NiGeCl6 [P-31c]
functional: ML-HSE
estimated band-gap energy: 4.01 eV